Approximate values from a learned model for real and hypothetical materials:

Ni3Sc/amorphous SiO2 gate stack by ML-r2SCAN (remark: a learned potential made the glass; this method failed a lab check) -> effective work function 3.88 eV
AcOBr(001)/NiO(100) by ML-r2SCAN+rVV10 (remark: this method failed a lab check) -> work of separation 0.45 J/m²
monoclinic CdSnSbP [No. 9], Ni_Sn defect, growth conditions most conducive to defect formation by ML-r2SCAN+rVV10 with HSE06 band edges (remark: further charges may be stable) -> formation energy with Fermi level in mid gap 2.05 eV
P6/mmm TaB2(10-11) on F-43m ZrCoBi(110) by ML-r2SCAN+rVV10 with HSE06 band edges (remark: this method failed a lab check) -> electron barrier 0.42 eV
triclinic C18H26Mo4N6O14 [No. 2] by ML-r2SCAN+rVV10 -> formation energy -0.61 eV/atom
GaSnO(BO3) [Pnma] by ML-HSE06 -> estimated band gap 3.74 eV
R-3 MgTiO3(0001) on I-4 Cu2ZnSnS4(001) by ML-r2SCAN+rVV10 with HSE06 band edges -> valence offset (film less substrate) -2.83 eV
amorphous zirconium lanthanum hafnium titanium oxide (Zr0.37La0.27Hf0.23Ti0.13O1.865) by ML-r2SCAN+rVV10 (remark: a learned potential made the glass) -> density 6.42 g/cm³
trigonal YPdAg2(10-12) surface [No. 162] by ML-r2SCAN -> work function 3.70 eV
SrAg5(10-10)/Pt2B(10-10) by ML-r2SCAN+rVV10 (remark: this method failed a lab check) -> work of separation 2.66 J/m²
Cu(001) deposited on Hf-ended SrHfO3(101) by ML-r2SCAN+rVV10 with HSE06 band edges -> electron barrier 2.47 eV
Rb3Sr2AlPd4F14 [I4/mmm], (100) surface by ML-r2SCAN+rVV10 -> surface energy 0.51 J/m2
rhombohedral BaIr2Cu [No. 160] by ML-r2SCAN -> formation energy -0.17 eV/atom
tetragonal Sr2Cu4ZnSn3 [No. 115] by ML-r2SCAN -> plasma frequency 4.97 eV
amorphous zirconium aluminum hafnium oxide (Zr0.56Al0.4Hf0.04O1.8) by ML-r2SCAN+rVV10 (remark: a learned potential made the glass) -> formation energy -3.51 eV/atom
monoclinic Zr4Cu2AgPt2S9 [No. 11] by ML-GW (G₀W₀@r2SCAN) -> estimated band gap 0.28 eV
tetragonal LaAl3Te6(100) surface [No. 130], from the bulk band edges by ML-HSE06 -> ionization potential 5.99 eV
hexagonal Pt2Si3(0001) surface [No. 194] by ML-r2SCAN -> work function 4.49 eV
orthorhombic ZrPtZn2(130) surface [No. 63] by ML-r2SCAN -> work function 4.17 eV
amorphous SiHfMgON (34.1 at.% Si, 1.1 at.% Hf, 1.1 at.% Mg, 48.5 at.% O and 15.3 at.% N) by ML-HSE06 (remark: a learned potential made the glass) -> estimated gap with tail states 4.52 eV
LaNiB [P63/mmc] by ML-r2SCAN, quasi-harmonic to first order -> mean linear thermal expansion at 300 K by r2SCAN 9.0 10⁻⁶/K
La2TiO5(001)/AuSn(10-10) by ML-r2SCAN+rVV10 (remark: this method failed a lab check) -> work of separation 0.90 J/m²
triclinic CsVSe2S [No. 2] by ML-r2SCAN+rVV10 -> hole mass 2.03 m_e
tetragonal SrS3 [No. 113], F_S defect by ML-r2SCAN with HSE06 band edges (remark: further charges may be stable) -> transition level above valence band (+1/0) 0.49 eV
tetragonal Sr4Sc2Sb3O2 [No. 139] by ML-r2SCAN+rVV10 -> estimated band gap 0.00 eV
monoclinic Mg2VO3(PO4) [No. 8], Mg–V antisite pair, charge: 0 by ML-r2SCAN -> energy to exchange two nearby atoms 4.35 eV
P4/nmm SnO(001) on F-43m ErNiSb(100) by ML-r2SCAN+rVV10 with HSE06 band edges (remark: 4f levels left out) -> valence offset (film less substrate) -0.17 eV
rhombohedral Bi2GeSe4(0001) surface [No. 166] by ML-r2SCAN -> ionization potential 5.88 eV
cubic ZrO2(110)/rhombohedral InSe(0001) by ML-r2SCAN+rVV10 (remark: this method failed a lab check) -> work of separation 0.40 J/m²
monoclinic Pr2(HAsO3)3·H2O [No. 14], O_i defect by ML-HSE06 (remark: further charges may be stable; 4f levels left out) -> transition level above valence band (0/-1) 2.69 eV
orthorhombic Y2LiSe(010) surface [No. 63] by ML-r2SCAN -> work function 3.08 eV
interface of PbZrO3 with Sr0.5Pb0.5SnO3 grown on BiLuO3(001) by an ML model of a dielectric-dependent hybrid with spin–orbit coupling (remark: this method failed a lab check) -> hole barrier from the first layer into the second 0.44 eV